These calculated values have been blurred a little, so none is exact.

Question: For wide model 6 of the a-Ti0.50Si0.50/Si interface with As_Si in plane 4 (site 6, 4 Si in the first shell), what is the segregation energy with respect to a bulk site in approximate r²SCAN (VASP, relaxed)? Answer: -0.40 eV.
Evaluating the segregation energy with respect to a bulk site for Si-site Sb at the junction of amorphous Ti0.50(Si,Ge)0.50 with Si0.5Ge0.5 (sample no. 4, layer 4, site no. 1, local environment: 1 Ge, 3 Si) with approximate r²SCAN (VASP, relaxed) gives about -0.48 eV.
The segregation energy with respect to a bulk site for wide sample 9 of the a-Ti0.50(Si,Ge)0.50/Si0.5Ge0.5 contact stack with one Si atom of the amorphous film (site 37, adjacent to 6 Ti and 1 Si) replaced by Se, according to approximate HSE06 with spin–orbit coupling, is about -2.72 eV.
In the case of P for Si in plane 5 (site 1, with 4 Si as neighbours) at a contact of amorphous Hf0.50Si0.50 on Si, sample 2, the segregation energy with respect to a bulk site from approximate r²SCAN (VASP, relaxed) is about -0.30 eV.
In this work, the segregation energy with respect to a bulk site for the C-doped a-Ni0.50Si0.50/Si contact (sample 3, dopant on Si site 1 in plane 3, with 4 Si neighbors) at the approximate r²SCAN (VASP, relaxed) level is -0.05 eV.
We report the approximate r²SCAN (VASP, relaxed) segregation energy with respect to a bulk site for Sb for Ge in plane 3 (site 4, with 1 Ti, 1 Ge and 3 Si as neighbours) at a contact of amorphous Ti0.33(Si,Ge)0.67 on Si0.5Ge0.5, sample 4 as -0.6 eV.
The approximate r²SCAN (VASP, relaxed) prediction for the segregation energy with respect to a bulk site of the gallium dopant occupying germanium site 11, surrounded by 5 Ti, 2 Ge and 1 Si, in the film of an a-Ti0.50(Si,Ge)0.50-on-Si0.5Ge0.5 contact (sample 11) is -0.77 eV.
Using approximate r²SCAN (VASP, relaxed), we find that the segregation energy with respect to a bulk site for substitutional Ga on Ge site 3 of plane 5, with 1 Ge and 3 Si nearest neighbors, in sample 4 of an amorphous Ti0.33(Si,Ge)0.67 contact to Si0.5Ge0.5 is about -0.39 eV.
Checked the approximate HSE06 with spin–orbit coupling segregation energy with respect to a bulk site for sample 2 of silicon contacted by amorphous Ti0.62Si0.38 with the Si atom at site 1 of plane 1 (adjacent to 2 Ti and 5 Si) replaced by S and got about -1.37 eV.
Approximate r²SCAN (VASP, relaxed) predicts the segregation energy with respect to a bulk site for substitutional Sb on Ge site 3 of plane 4, with 2 Ge and 2 Si nearest neighbors, in sample 22 of an amorphous Ti0.50(Si,Ge)0.50 contact to Si0.5Ge0.5 to be -0.45 eV.
Method: approximate r²SCAN (VASP, relaxed); property: segregation energy with respect to a bulk site; structure: sample 3 of silicon contacted by amorphous Hf0.50Si0.50 with the Si atom at site 4 of plane 2 (adjacent to 2 Hf and 4 Si) replaced by In; value: -1.65 eV.
Going by approximate HSE06 with spin–orbit coupling, the segregation energy with respect to a bulk site for a-Ti0.62Si0.38/Si contact sample #2 with Si-site Sn in the film (site #11, neighbors 6 × Ti, 2 × Si) should be about 0.6 eV.
The predicted segregation energy with respect to a bulk site for the Ga-doped a-Ti0.33Si0.67/Si contact (sample 1, dopant on Si site 1 in plane 2, with 4 Si neighbors), using approximate r²SCAN (VASP, relaxed), is -0.84 eV.
